Machine-learning estimates for possibly hypothetical materials.

formula  space group  case  theory  remark  result
OYRh₆B₄  Pmmm, no. 47  -  ML-r2SCAN  -  modulus of rigidity (G) 101 GPa
SrAlAuP  P4/nmm  -  ML-r2SCAN  -  estimated band gap Eg 0.00 eV
Cs₃La₂Br₉  P3̄m1, no. 164  (0001)-oriented surface, from the bulk band edges  ML-HSE06  -  VBM depth below vacuum 7.28 eV
Mg7GeP6  Ibam  -  ML-r2SCAN, without spin-orbit coupling, averaged at 300 K, over all directions  -  ⟨mh*⟩ 0.73 m0
AlAs₀.₂₅P₀.₇₅/In₀.₅Al₀.₁₂₅Ga₀.₃₇₅As₀.₆₂₅P₀.₃₇₅ heterojunction on a (001) GaAs substrate  -  -  ML-HSE06 + SOC  this method failed a lab check  barrier height for holes going from the first layer to the second layer -0.69 eV
Rb₄NaGe₃O₈  R3̄m, no. 166  -  ML-HSE06  -  estimated band gap Eg 0.29 eV
TaRuAs  F4̄3m, no. 216  hydrogen in an interstitial position (Hᵢ), in the growth that favours it most  ML-r2SCAN with HSE06 band edges  further charges may be stable  E_form (EF at midgap) 1.50 eV
Ba₉Cd₂Cu₄Ge₆Pt₃O₃₀  P1̄, no. 2  -  ML-r2SCAN  -  bulk modulus 85 GPa
La₂C₂Te  C2/m, no. 12  (1 0 0)-oriented surface  ML-r2SCAN+rVV10  -  work function Φ 3.13 eV
W₀.₄₆Ir₀.₃₇Co₀.₁₇ glass  -  -  ML-r2SCAN  a learned potential made the glass; the modulus is about 15% above a fully relaxed glass's  Young's modulus of elasticity 208 GPa
LiAg₂ZnAlS₄  C222, no. 21  -  ML-HSE06  -  estimated band gap Eg 2.69 eV
Zr₂NiRh  P4/mmm, no. 123  -  ML-r2SCAN  -  bulk modulus 160 GPa
AlAs₀.₆₈₇₅P₀.₃₁₂₅/Cd₀.₂₅Mg₀.₇₅S heterojunction on a (001) GaAs substrate  -  -  ML-HSE06 + SOC  this method failed a lab check  barrier height for electrons going from the first layer to the second layer -0.01 eV
Y2Hf4Zr6Pd3Pt  Cm  (130) surface  ML-r2SCAN  -  work function Φ 3.61 eV
KSrHg₂Sb₂  P3̄m1, no. 164  -  ML-r2SCAN  -  ωp 2.49 eV
TmLuO₂(O₂)  P1̄, no. 2  -  ML-r2SCAN+rVV10  -  effective mass of electrons 1.51 m0